README: all listed values are machine-learned estimates of what the stated method would give and should not be cited as calculations or measurements. Some random noise has been added.

For Bi on Si's site next to Y on Ge's site in zinc-blende SiGe (F-43m, an ordered alloy), ML-HSE06 gives the association energy for neutral pair from neutral constituents (isolated defects minus complex) as 2.5 eV.
Modelling the vacancy–Mo complex ($\mathrm{V_{Ge}}$–$\mathrm{Mo_{Ge}}$) in α-Ge with ML-HSE06, one finds that the pairing energy (> 0 is attractive) for neutral defects is 2.0 eV.
With ML-HSE06, the interstitial detachment energy (cost of moving the added interstitial far from the cluster, all species neutral) for the dopant-decorated vacancy Sb4V in Si with Cr at an interstitial site attached is 1.0 eV.
With exchange and correlation described by ML-HSE06, the binding energy (positive if they attract) (between neutral defects) for a pair made of substitutional zirconium and substitutional arsenic in diamond cubic Si (Fd-3m, cubic) is about 1.00 eV.
The table lists the ML-HSE06 binding energy (positive if they attract) (between neutral defects) for a nickel–oxygen defect pair (Ni_Si–Oᵢ) in Si-I as 0.70 eV.
Result for the ZnTeV complex in diamond-cubic germanium (Fd3̄m, No. 227), ML-HSE06 level, total binding energy (neutral cluster relative to all its separate neutral parts, positive if bound): 3.4 eV.
The entry for a dopant-vacancy complex of composition Se3V in Si (elemental silicon) after capturing an extra N atom between lattice sites records the ML-HSE06 capture energy (drop in energy on adding one neutral interstitial to the neutral cluster) as 1.7 eV.
For reference, the ML-HSE06 attachment energy (one extra neutral interstitial joining a neutral cluster, positive if bound) for an interstitial Nb atom trapped by a cluster of one Ga substituted next to a vacancy in diamond-cubic Ge (Fd-3m) is about 2.7 eV.
If ML-HSE06 is used for Hf on Si's site next to interstitial Mo in diamond cubic Si (Fd-3m), the resulting E_bind (neutral pair from neutral constituents, energy released on pairing) is 1.64 eV.
In this work, the E$_{bind}$ (neutral pair from neutral constituents, positive means attraction) for Al in an interstitial position neighboring a substitutional Zn impurity at the Ge site in zinc-blende Si$_{0.5}$Ge$_{0.5}$ (F$\bar{4}$3m, ordered alloy phase) at the ML-HSE06 level is 2.2 eV.
With exchange and correlation described by ML-HSE06, the E_bind (positive means attraction) for neutral defects for the silver-hafnium pair (Ag_i–Hf_i) in zinc-blende SiGe (modeled as an ordered alloy) is 0.6 eV.
Method: ML-HSE06; property: binding energy E$_b$ for neutral defects (energy released on pairing); structure: the oxygen–sulfur complex ($\mathrm{O_{i}}$–$\mathrm{S_{i}}$) in diamond cubic Si; value: about 0.8 eV.
For a system consisting of Nb on Si's site next to Sc on Si's site in diamond cubic Si (Fd-3m), the ML-HSE06 binding energy for neutral pair from neutral constituents (energy released on pairing) is about 3.3 eV.
Result for B substituting for Si paired with a Mn interstitial defect (B$_{\mathrm{Si}}$–Mn$_{\mathrm{i}}$) in zinc-blende SiGe (an ordered alloy), ML-HSE06 level, binding energy E$_{b}$ for neutral pair from neutral constituents (positive = bound): about 1.5 eV.
ML-HSE06 | a cluster of three As and one N substituted next to a vacancy in germanium (remark: all defects neutral) | overall binding energy | 6.3 eV
